Estimates for ideal, clean interfaces

Crystal; Method; Remark; Ideal work of separation (W_sep) [J m-2]
monoclinic Ti8Se3(001) on antifluorite Na2O(110); estimated r²SCAN+rVV10; this method failed a lab check: work of separation; 1.73
hexagonal TlInS2(0001) on InSe(0001) [P63/mmc]; estimated r²SCAN+rVV10; -; 0.22
hexagonal LaZn5(11-21) on rhombohedral KLaTe2(10-14); estimated r²SCAN+rVV10; this method failed a lab check: work of separation; 1
I41/amd ScPO4(110) on I-4 InPS4(100); estimated r²SCAN+rVV10; -; 0.29